| compound | symmetry | system | functional | remark | (-1/0) level relative to the valence band maximum [eV] |
|---|---|---|---|---|---|
| FrTb2Zr2ReO11 | No. 160 | antisite Zr on the Tb sublattice | ML-r2SCAN with HSE06 band edges | further charges may be stable; 4f levels left out | 3.24 |
| CaAgSb | Pnma | interstitial H | ML-HSE06 | further charges may be stable | 0.00 |
| CaS | No. 225 | Li atom occupying a Ca lattice site | ML-r2SCAN with HSE06 band edges | further charges may be stable | 0.46 |
| K3NaAg2As2 | No. 6 | C atom occupying an As lattice site | ML-r2SCAN+rVV10 with HSE06 band edges | further charges may be stable | 1.24 |